* Sn (I41/amd), dilute Nb solute: ML-DFT (r2SCAN) heat of solution with respect to the pure elemental solute 1.6 eV
* Ta (P63/mmc), dilute Y solute: ML-DFT (r2SCAN) heat of solution with respect to the pure elemental solute 1.8 eV
* beta-W, dilute Hf solute: ML-DFT (r2SCAN) heat of solution with respect to the pure elemental solute 0.2 eV
* Ca (P63/mmc), dilute Al solute: ML-DFT (r2SCAN) heat of solution with respect to the pure elemental solute -0.2 eV